Surrogate-model predictions for known or invented materials (not calculations)

formula, space group, case, method, remark, result
zirconium monosilicide (001) [Cmcm]/aluminum arsenide (110) [F-43m], -, -, ML-r2SCAN+rVV10, this method failed a lab check, work per unit area to separate the interface into two free surfaces 1.41 J/m2
amorphous Ge14Ga14Te72, -, -, ML-r2SCAN+rVV10, a learned potential made the glass, energy of formation -0.06 eV per atom
TaRuO4, Cmmm, -, ML-r2SCAN meta-GGA, -, shear modulus μ 97 GPa
La3Mg2In4, C2/m, -, ML-r2SCAN meta-GGA, -, bulk modulus 50.1 GPa
glassy Ge0.23Se0.47S0.3, -, -, ML-r2SCAN with HSE06's shift, a learned potential made the glass; this method failed a lab check, predicted Tauc gap 1.95 eV
trimolybdenum silicide/α-Ga2O3(0001) metal-semiconductor junction, -, -, ML-r2SCAN meta-GGA, -, interface energy per unit area 0.66 J/m2
fcc platinum, -, hafnium dissolved at low concentration, ML-r2SCAN meta-GGA, -, enthalpy of dissolution of the solute from its elemental form -4.50 eV
solid solution of bromine in rhodium at a temperature of 450 K, -, -, ML-r2SCAN meta-GGA, -, Gibbs free energy of grain boundary segregation -1.45 eV
titanium, P63/mmc, silicon dissolved at low concentration, ML-r2SCAN meta-GGA, -, enthalpy of dissolution of the solute from its elemental form -1.37 eV
SnZn3O5, P63/mmc, "Sn–Zn antisite pair, charge: 0", ML-r2SCAN meta-GGA, -, defect formation energy E_form of a closely spaced antisite pair 0.35 eV
NiSn2Ga2, P4/mbm, -, ML-r2SCAN meta-GGA, -, plasma frequency 6.19 eV
Ti2HfCa2CN4, R-3m, -, ML-r2SCAN meta-GGA, -, shear modulus μ 156 GPa
amorphous Si75La13Ba8K4 oxide, -, -, ML-r2SCAN meta-GGA, a learned potential made the glass, zero-frequency dielectric constant 7.23
Ag3Cs2FrSb2, R-3m, -, ML-r2SCAN+rVV10, -, effective mass of electrons 0.33 m_0
C5Li3NaO3, P21/c, -, ML-r2SCAN+rVV10, -, effective mass (holes) 5.3 m_0
Au4Ag2Pt3 (31-2), C2/m, -, ML-r2SCAN+rVV10, -, work function 5.28 eV
Mg2O3H3Cl, Pnma, -, ML-r2SCAN meta-GGA, -, effective mass (holes) 4.4 m_0
TmMgSc6, P4/mmm, -, ML-r2SCAN meta-GGA, 4f levels left out, predicted band gap Eg 0.00 eV
SnRb3Br5, P41, -, ML-r2SCAN+rVV10, -, predicted band gap Eg 3.29 eV
glassy Si0.59Al0.38P0.03O1.825, -, -, ML-r2SCAN+rVV10, a learned potential made the glass, energy of formation -3.00 eV per atom
junction between strontium titanate and strontium stannate on a (001) SrTiO3 substrate, -, -, an ML model of a dielectric-dependent hybrid + SOC, this method failed a lab check, valence band offset ΔEv (positive if lower in SrSnO3) 1.05 eV
OCu4Zn5, P4/mmm, -, ML-r2SCAN meta-GGA, -, bulk modulus 134 GPa
alpha-titanium carbosilicide (0001), -, -, ML-RPBE, -, DFT-RPBE adsorption energy E_ads of O -3.05 eV
Na5H29I2O24, P-1, -, ML-r2SCAN meta-GGA, -, effective mass (holes) 33 m_0
Al2ZnGeP4 (113), P-42m, -, ML-r2SCAN+rVV10, -, surface energy 1.18 J/m2
Pnma PtSi(101) on F-43m YNiSb(110), -, -, ML-r2SCAN+rVV10 with HSE06 band edges, this method failed a lab check, n-SBH 0.18 eV
MgCdSi2F12, R-3, -, ML-HSE06 hybrid DFT, -, electronic part of the relative permittivity (εel) 1.96
Au2AgLa8, C2/m, -, ML-r2SCAN meta-GGA, -, plasma frequency 2.35 eV
Zr7Zn2O16 (11-20), R-3, from the bulk band edges, ML-HSE06 hybrid DFT, -, IP 6.86 eV
SnI2O6F2, P21, -, ML-HSE06 hybrid DFT, -, electronic part of the relative permittivity (εel) 3.24
Pm-3m FeRh(110) on P3121 BiPO4(10-10), -, -, ML-r2SCAN+rVV10, this method failed a lab check, work per unit area to separate the interface into two free surfaces 1.06 J/m2
glassy Ge0.22Te0.46S0.32, -, -, ML-r2SCAN+rVV10, a learned potential made the glass, mass density ρm 4.40 g/cm^3